At the ML-r2SCAN+U level, Na2WF6 in P42/mnm (at 300 K) shows a thermal-conductivity-weighted median phonon group velocity of 1.90 km/s.
At the ML-r²SCAN level, NiAs2O4 in P21/c (at 300 K) shows a thermal-conductivity-weighted median phonon group velocity of 2.41 km/s.
According to ML-r²SCAN, Lu3CuSb4Au2 in I-43d (at 300 K) has a thermal-conductivity-weighted median phonon group velocity of 1.71 km/s.
According to ML-r²SCAN, CdZn2O3 in P-3m1 (at 300 K) has a thermal-conductivity-weighted median phonon group velocity of 2.81 km/s.
At the ML-r2SCAN+rVV10 level, ordered W0.25Mo0.75Se2 in P-6m2 (at 300 K) shows a thermal-conductivity-weighted median phonon group velocity of 2.79 km/s.
At the ML-r2SCAN+U level, Mn2ZnO5 in Pbam (at 300 K) shows a thermal-conductivity-weighted median phonon group velocity of 3.63 km/s.
According to ML-r²SCAN, LaLi6As3 in P31m (at 300 K) has a thermal-conductivity-weighted median phonon group velocity of 2.65 km/s.
According to ML-r²SCAN, Al5P3Se2S in Pmm2 (at 300 K) has a thermal-conductivity-weighted median phonon group velocity of 2.88 km/s.
According to ML-r2SCAN+rVV10, AgIn3Mn3Na2Te9 in Cm (at 300 K) has a thermal-conductivity-weighted median phonon group velocity of 1.29 km/s.
At the ML-r2SCAN+U level, PdLu2O5 in C2/c (at 300 K) shows a thermal-conductivity-weighted median phonon group velocity of 2.60 km/s.
According to ML-r2SCAN+rVV10, ordered Mg0.5Hg0.5Te in Pmn21 (at 300 K) has a thermal-conductivity-weighted median phonon group velocity of 1.34 km/s.
According to ML-r²SCAN, Si40C39 in I-4 (at 300 K) has a thermal-conductivity-weighted median phonon group velocity of 6.54 km/s.
According to ML-r²SCAN, PdSe in P42/m (at 300 K) has a thermal-conductivity-weighted median phonon group velocity of 2.02 km/s.
At the ML-r²SCAN level, TcTe7Se2S2O28 in C2/c (at 300 K) shows a thermal-conductivity-weighted median phonon group velocity of 2.03 km/s.
At the ML-r²SCAN level, HgCo2ZnF10 in C2/m (at 300 K) shows a thermal-conductivity-weighted median phonon group velocity of 1.94 km/s.
According to ML-r²SCAN, GdTl3(BO3)4 in Cc (at 300 K) has a thermal-conductivity-weighted median phonon group velocity of 1.98 km/s.
At the ML-r²SCAN level, strontium thioaluminate in Cccm (at 300 K) shows a thermal-conductivity-weighted median phonon group velocity of 2.77 km/s.
At the ML-r2SCAN+rVV10 level, HgZnTe2 in R3m (at 300 K) shows a thermal-conductivity-weighted median phonon group velocity of 1.49 km/s.
At the ML-r2SCAN+U level, Ni5Cr10Ca2Sr3O40 in P63/m (at 300 K) shows a thermal-conductivity-weighted median phonon group velocity of 2.51 km/s.
At the ML-r²SCAN level, Nd3UO6Br3 in P63/m (at 300 K) shows a thermal-conductivity-weighted median phonon group velocity of 2.03 km/s.
At the ML-r2SCAN+rVV10 level, SrCe2Se4 in I-42d (at 300 K) shows a thermal-conductivity-weighted median phonon group velocity of 1.98 km/s.
According to ML-r²SCAN, Pd4Ti2HfAs4 in I-42m (at 300 K) has a thermal-conductivity-weighted median phonon group velocity of 2.28 km/s.
According to ML-r²SCAN, NbScBa2N4 in Pmn21 (at 300 K) has a thermal-conductivity-weighted median phonon group velocity of 2.32 km/s.
According to ML-r2SCAN+rVV10, ZnIn2Se3S in P1 (at 300 K) has a thermal-conductivity-weighted median phonon group velocity of 1.92 km/s.